Task: estimate the ML-r²SCAN result for gallium dissolved at low concentration in body-centered cubic niobium.
Answer: solution energy relative to the elemental solute -0.8 eV

Q: What does ML-r2SCAN+rVV10 give for zirconium dissolved at low concentration in phosphorus (P) in P6₃/mmc?
A: The solution energy relative to the elemental solute is -0.8 eV.

Q: What does ML-r²SCAN give for rhodium dissolved at low concentration in platinum (Pt) in Fm3̄m?
A: The solution energy relative to the elemental solute is -0.2 eV.

Task: estimate the ML-r²SCAN result for rhodium dissolved at low concentration in thorium (Th) in P6₃/mmc.
Answer: solution energy relative to the elemental solute -0.7 eV

Task: estimate the ML-r²SCAN result for niobium dissolved at low concentration in face-centered cubic palladium.
Answer: solution energy relative to the elemental solute -2.6 eV

Task: estimate the ML-r2SCAN+rVV10 result for zirconium dissolved at low concentration in germanium (Ge) in R3̄m.
Answer: solution energy relative to the elemental solute 0.7 eV

Task: estimate the ML-r²SCAN result for tin dissolved at low concentration in titanium (Ti) in P6₃/mmc.
Answer: solution energy relative to the elemental solute -1.1 eV

Task: estimate the ML-r²SCAN result for a dilute Al solute in Au in I4/mmm.
Answer: solution energy relative to the elemental solute -0.9 eV